Machine-learning estimates, not calculations

Co₂Si(001)/Ru(101̄0) was studied in ML-predicted r2SCAN+rVV10, where its work of separation per unit area equals 4.72 J m-2.
Within ML-predicted r2SCAN+rVV10, Mo₃Ga(110)/Re(101̄0) is found to have a work of separation per unit area of 5.19 J m-2.
ScGe₂(021)/RbO(001) was studied in ML-predicted r2SCAN+rVV10 (remark: this method failed a lab check: work of separation), where its work of separation per unit area equals 0.45 J m-2.
cubic GeTe(100)/ZnTe(100) was studied in ML-predicted r2SCAN+rVV10, where its work of separation per unit area equals 0.62 J m-2.
Within ML-predicted r2SCAN+rVV10, Sc₃InN(110)/Pd₁₆S₇(110) is found to have a work of separation per unit area of 3.89 J m-2.
Within ML-predicted r2SCAN+rVV10, MnPd(110)/cubic CdS(111)A (remark: this method failed a lab check: work of separation) is found to have a work of separation per unit area of 1.36 J m-2.
Within ML-predicted r2SCAN+rVV10, cubic CdS(111)A/Li₃As(0001) is found to have a work of separation per unit area of 1.31 J m-2.
hexagonal La(0001)/rhombohedral Ga₂O₃(0001) was studied in ML-predicted r2SCAN+rVV10 (remark: this method failed a lab check: work of separation), where its work of separation per unit area equals 2.47 J m-2.